monoclinic UBa₂Li₂S₅(110) in #12
functional: ML-r²SCAN+rVV10
IP: 3.69 eV

Sr3La4Lu2Mn3O18 in Pmc21, (110) surface
functional: ML-r2SCAN
IP: 4.52 eV

Sr3Lu2Re6Te4S11 in Pnma, (100) surface
functional: ML-PBEsol
IP: 4.04 eV

AlHfTaO6 in P42nm, (110) surface
functional: ML-r²SCAN+U
IP: 7.79 eV

SrCaBe6S4O4 in Fdd2, (010) surface
functional: ML-r2SCAN
IP: 5.48 eV

monoclinic Na₈P₂S(101̄) in #12
functional: ML-r²SCAN+rVV10
IP: 2.55 eV

monoclinic Sb₃O₄Cl(111̄) in #13
functional: ML-r²SCAN+U
IP: 6.28 eV

monoclinic SrTe₄O₁₀(100) in #15
functional: ML-r2SCAN
IP: 6.13 eV

monoclinic SrO₂F·H₂O(001) in #4
functional: ML-r²SCAN+rVV10
IP: 5.74 eV

monoclinic Ti₂LiNa₃O₆(310) in #12
functional: ML-r2SCAN
IP: 5.28 eV

NaSrCaSiSe4F in Ima2, (011) surface
functional: ML-r2SCAN
IP: 4.99 eV

orthorhombic Na₂S₅(041) in #63
functional: ML-r2SCAN
IP: 4.83 eV

monoclinic Ag₂GeO₃(001) in #15
functional: ML-r2SCAN
IP: 5.65 eV

monoclinic CuAlO₅Sb(102̄) in #14
functional: ML-r2SCAN
IP: 6.57 eV

monoclinic NbKSiO₅(110) in #15
functional: ML-r2SCAN
IP: 6.11 eV

monoclinic InAuS(102̄) in #14
functional: ML-r²SCAN+rVV10
IP: 5.38 eV

monoclinic Sc₅NaTe₈(201̄) in #12
functional: ML-r2SCAN
IP: 4.56 eV

monoclinic Cu₂BiSbS₄(401̄) in #8
functional: ML-r2SCAN
IP: 4.82 eV

orthorhombic Cd₂CaSe₂S(100) in #36
functional: ML-r²SCAN+rVV10
IP: 6.31 eV

orthorhombic Cs₂Te₂Se(201) in #62
functional: ML-r2SCAN
IP: 3.92 eV

tetragonal MnTe(121) in #84
functional: ML-r²SCAN+rVV10
IP: 5.47 eV

C10H18N2O6 in P21, (001) surface
functional: ML-r²SCAN+rVV10
IP: 5.90 eV

CsFr2YNb2O8 in P-3m1, (0001) surface
functional: ML-r2SCAN
IP: 5.89 eV

tetragonal ZrHf₃Mg₂Ca₂O₁₂(113) in #76
functional: ML-r2SCAN
IP: 5.74 eV

CaNbSe4 in P21/c, (111) surface
functional: ML-r2SCAN
IP: 4.96 eV

monoclinic Al₄SnO₈(310) in #15
functional: ML-r2SCAN
IP: 7.15 eV

orthorhombic ScOF(010) in #63
functional: ML-r2SCAN
IP: 7.92 eV

CuMnFeO3 in P21/m, (102) surface
functional: ML-r2SCAN
IP: 4.22 eV

CuAl2SbTe2 in I-4m2, (001) surface
functional: ML-r²SCAN+rVV10
IP: 5.01 eV

Be5Zn5Ge10As8P12 in P-1, (101) surface
functional: ML-r2SCAN
IP: 5.20 eV

Ba5O3Se2 in P1, (101) surface
functional: ML-r2SCAN
IP: 3.62 eV

monoclinic ThGeSe₃(001) in #11
functional: ML-r²SCAN+D4
IP: 5.57 eV